All values below are estimates from a machine-learned model of what the named method would give, not calculations or measurements. Some random noise has been added.

Estimated dopant segregation energy for the Zr interstitial at the plane of contact between LaC2 and Si(001) (remark: an idealized interface) (surrogate r2SCAN): -0.9 eV.
The value we adopt for the surrogate r2SCAN dopant segregation energy (positive if the dopant prefers the semiconductor interior to every interface site) of an interstitial B atom at the interface of SiGe(001) with an overlayer of amorphous Nb0.9Ti0.1O2.45 (remark: an idealized interface; a learned potential made the glass) is -3.5 eV.
For the segregation energy per atom (most stable interface position minus a position inside the semiconductor) of substitutional Al at the interface between Au and Ge(110) (remark: an idealized interface), surrogate r2SCAN yields -1.37 eV.
Entry for the B_Ge substitutional defect at the boundary between Ge(111) and a film of Pd2Si (Fe2P type) (remark: an idealized interface): surrogate r2SCAN segregation energy (best interface site versus semiconductor bulk, negative values favour pile-up) = -0.17 eV.
Based on surrogate r2SCAN, the bulk-to-interface transfer energy (dopant energy at the best interface site minus that in the semiconductor) for H at an interstitial site at the Si(111) face beneath a layer of Zn (remark: an idealized interface) is estimated at -0.85 eV.
[surrogate r2SCAN] The dopant segregation energy for substitutional As on the Si site at the buried interface of Mo2C-covered Si(110) (remark: an idealized interface) is about -1.0 eV.
In this work, the dopant segregation energy for the Te_Si substitutional defect at the plane of contact between Gd and SiGe(001) (remark: an idealized interface) at the surrogate r2SCAN level is -4.36 eV.
Note that the surrogate r2SCAN interfacial segregation energy (energy at the preferred interface site, taking the semiconductor interior as zero) for the Fe_i defect at the Pt2Si (ThH2 type)/Si(110) interface (remark: an idealized interface) is -1.8 eV.
In surrogate r2SCAN, the dopant segregation energy (positive if the dopant prefers the semiconductor interior to every interface site) associated with the W interstitial at the plane of contact between amorphous PrYO3 and Ge(001) (remark: an idealized interface; a learned potential made the glass) is about -3.6 eV.
Within surrogate r2SCAN, the segregation energy for Sb on a host lattice site at the interface between ZrPt3 and SiGe(110) (remark: an idealized interface) comes to about -0.7 eV.
For reference, the surrogate r2SCAN dopant segregation energy (positive if the dopant prefers the semiconductor interior to every interface site) for one Zn atom in an interstitial position at the interface between LaIr2 and Si(110) (remark: an idealized interface) is -2.7 eV.
Note on Al on a host lattice site at an interface site in the Nb3Ge/SiGe(110) stack (remark: an idealized interface): segregation energy (best interface site versus semiconductor bulk, negative values favour pile-up) with surrogate r2SCAN is -0.74 eV.
Here the segregation energy (best interface site versus semiconductor bulk, negative values favour pile-up) for the P_Ge substitutional defect at the boundary between Ge(111) and a film of NiSi2 (remark: an idealized interface) is given by surrogate r2SCAN as -0.77 eV.
As for amorphous Al0.6Nd0.4O1.5 on Si(001) with interstitial Cr at the interface (remark: an idealized interface; a learned potential made the glass), the bulk-to-interface segregation energy with surrogate r2SCAN comes out at 0.4 eV.
Q: What is the surrogate r2SCAN best-site segregation energy (interface minus semiconductor interior) for S substituting for Si placed at the NbGe2-on-Si(001) interface (remark: an idealized interface)? A: -3.1 eV.
Within the surrogate r2SCAN approximation, the best-site segregation energy for an extra Cl atom between lattice sites sitting between the LaGe (relaxed from COD 7222537) film and the Si(001) surface (remark: an idealized interface) takes the value -5.7 eV.
